Surrogate-model predictions (not simulated directly).

Crystal & Space group & Case & Method & Remark & Result \\
\hline
Ta0.42Si0.35Al0.18Sc0.05O1.05N0.7 glass & - & - & ML-r²SCAN & a learned potential made the glass & energy of formation per atom -2.2 eV per atom \\
Hg3V2O6 & C2 & V on Hg's site & ML-r²SCAN with HSE06 band edges & further charges may be stable & acceptor level (0/-) above Ev 1.9 eV \\
PbLaCuTeSe2 & Cmcm & - & ML-r²SCAN+rVV10 & - & hole effective mass mp* 0.8 m_e \\
Rb2Lu2In9Bi3S22 & P21/m & - & ML-r²SCAN+rVV10 & - & ΔHf -1.0 eV per atom \\
amorphous Si85Zr15 oxynitride with 26% N & - & - & ML-r²SCAN & a learned potential made the glass & static relative permittivity 6.6 \\
Na2CdZn2O4 & P-4 & - & ML-r²SCAN & - & ΔHf -1.5 eV per atom \\
Lu35Te35O30 glass (at.%) & - & - & ML-r²SCAN & a learned potential made the glass & static relative permittivity 19 \\
Ge3As4 & P-43m & - & ML-r²SCAN & - & r2SCAN high-frequency relative permittivity 17 \\
amorphous Al2O3/crystalline MoV interface & - & - & ML-r²SCAN & a learned potential made the glass; this method failed a lab check & gate electrode EWF 4.1 eV \\
Be4S5 & C2/c & (11-1) surface, from the bulk band edges & ML-r²SCAN & - & ionisation energy 6.3 eV \\
(1 0 0) CrAl7O12 surface & Pc & - & ML-r²SCAN & - & surface energy σ 2.0 J/m^2 \\
Rh2Sn/ZnTe(110) & - & - & ML-r²SCAN & - & specific interfacial energy 0.8 J/m^2 \\
GeO2–SrO–Y2O3–TiO2 glass (34.9 mol% GeO2, 32.6 mol% SrO, 16.3 mol% Y2O3, 16.3 mol% TiO2) & - & - & ML-r²SCAN & a learned potential made the glass & predicted band gap including tail states 3.7 eV \\
ordered BaY3Si0.5Sn8Ge1.5Ag6 & Imm2 & - & ML-r²SCAN & - & predicted electronic band gap 0.0 eV \\
Fr3Rb6Cu4GeAs13 & P1 & - & ML-r²SCAN & - & ΔHf -0.4 eV per atom \\
BaLaMgNbO6 & R3 & - & ML-r²SCANh & - & ion-clamped dielectric constant 4.3 \\
Ca2LaTi2O7 & I4/mmm & - & ML-r²SCAN+U & - & bulk modulus K 163 GPa \\
ordered CoFe2Te0.5Se2.5 & P-6m2 & - & ML-r²SCAN & - & predicted electronic band gap 0.0 eV \\
FeP2 & Pmmm & - & ML-HSE06 & - & predicted electronic band gap 1.4 eV \\
Ca6La4Mg10In15 & Cmcm & - & ML-r²SCAN & - & shear modulus 30 GPa \\
Hg4Te3Se & P-43m & Se migration by the interstitial mechanism, path: the easiest & ML-HSE06 on a learned potential's paths & - & migration energy barrier 0.4 eV \\
AuNi on amorphous HfSiO4 & - & - & ML-r²SCAN & a learned potential made the glass; this method failed a lab check & gate electrode EWF 4.9 eV \\
Ni(111)/fluorite-structured BaF2(111) & - & - & ML-r²SCAN+rVV10 with HSE06 band edges & - & Schottky barrier height for electrons 3.4 eV \\
ScCu4Co2Al & R-3m & - & ML-r²SCAN & - & predicted electronic band gap 0.0 eV \\
BaScCuS3 & Cmcm & Cu vacancy & ML-HSE06 & further charges may be stable & acceptor level (0/-) above Ev 0.0 eV \\
B21C22H47N10 glass (mass density 1.856 g cm⁻³) & - & - & ML-r²SCAN & a learned potential made the glass & static relative permittivity 5.4 \\
SnO2–La2O3–Ta2O5 glass (70.1 mol% SnO2, 20.1 mol% La2O3, 9.7 mol% Ta2O5) & - & - & ML-r²SCAN+rVV10 & a learned potential made the glass & gravimetric density 6.7 g cm⁻³ \\
tetragonal CoPt(101)/cubic CdTe(110) interface & - & - & ML-r²SCAN+rVV10 with HSE06 band edges & this method failed a lab check & Schottky barrier height for electrons 0.0 eV \\
YNiGa3 & I-4m2 & - & ML-r²SCAN & - & ΔHf -0.6 eV per atom \\
SiSbPO7 & R3 & - & ML-r²SCAN & - & ion-clamped dielectric constant 2.8 \\
amorphous HfO2/Pt3In interface & - & - & ML-r²SCAN & a learned potential made the glass; this method failed a lab check & gate electrode EWF 4.7 eV \\
Pd2AgP3 & Cm & - & ML-r²SCAN & - & predicted electronic band gap 0.0 eV \\